Surrogate-model predictions

2H-MoS2 [P63/mmc], Nb on Mo's site next to interstitial Mn by estimated hybrid DFT (HSE06) => binding energy (positive if they attract) (Fermi level at mid-gap) 0.98 eV
2H-aluminum nitride, Mn–Y complex (MnAl–YAl) by ML-hybrid DFT (HSE06) (remark: shallow levels aren't counted) => transition level below conduction band (+1/0) 4.27 eV
α-quartz silica [P3_221], Na–Cu complex (Na_Si–Cu_i) by estimated hybrid DFT (HSE06) (remark: shallow levels aren't counted) => transition level above valence band (+1/0) 2.1 eV
ferroelectric orthorhombic hafnium oxide, Be–O complex (Be_i–O_i) by estimated hybrid DFT (HSE06) (remark: shallow levels aren't counted) => transition level above valence band (0/-2) 4.75 eV
diamond cubic silicon [Fd-3m], S–Na complex (S_Si–Na_i) by ML-estimated hybrid DFT (HSE06) => binding energy (positive if they attract) (between neutral defects) 0.78 eV
monoclinic zirconia [P2_1/c], Cd–Sn complex (CdZr–SnZr) by surrogate hybrid DFT (HSE06) => binding energy (positive if they attract) (Cd_Zr(+1) + Sn_Zr(0) → Cd_Zr–Sn_Zr(+1)) 0.31 eV
3C-silicon carbide, V_Si-mediated Cr_Si diffusion, singly positive by ML-estimated DFT (r2SCAN) => migration barrier 5.84 eV
HZO [Pc], Ca–Cu complex (Ca_Hf–Cu_i), an ordered alloy by ML-predicted hybrid DFT (HSE06) (remark: shallow levels aren't counted) => transition level above valence band (+1/0) 0.96 eV
rutile titanium dioxide [P4_2/mnm], Be–F complex (BeTi–FO) by estimated hybrid DFT (HSE06) => binding energy (positive if they attract) (Be_Ti(+1) + F_O(+1) → Be_Ti–F_O(+2)) 0.31 eV
α-alumina [R-3c], Ge–S complex (GeAl–SO) by ML-hybrid DFT (HSE06) (remark: shallow levels aren't counted) => transition level above valence band (+3/+1) 1.04 eV
wurtzite gallium nitride [P6_3mc], defect pair of a Sc-for-Ga substitution and vanadium in an interstitial position by ML-estimated hybrid DFT (HSE06) => binding energy (positive if they attract) (Sc_Ga(0) + vanadium_i(0) → Sc_Ga–vanadium_i(0)) 0.49 eV
bixbyite indium oxide [Ia-3], Na–vacancy complex (NaIn–VO) by ML-predicted hybrid DFT (HSE06) => binding energy (positive if they attract) (between neutral defects) 5.36 eV